Learned estimates of DFT results for materials that may not exist (not first-principles results)

Calculations on amorphous germanium-selenium-sulfur (13 at.% Ge, 42 at.% Se and 45 at.% S) with ML-r2SCAN+rVV10 (remark: a learned potential made the glass) yield a density of 3.2 g/cm³.

With ML-QSGW, we obtain for Li8O(SO4)3 (Fm-3c) an estimated band gap of 10.5 eV.

Calculations on Mn on the Ca site in CaAl2Si2O8 (P-1) with ML-DD-RSH-CAM (remark: further charges may be stable) yield a transition level above valence band (+1/0) of 2.6 eV.

With ML-r2SCAN with HSE06 band edges, we obtain for Mg on Y's site in YVO4 (Cmcm) (remark: further charges may be stable) a transition level above valence band (0/-1) of 1.2 eV.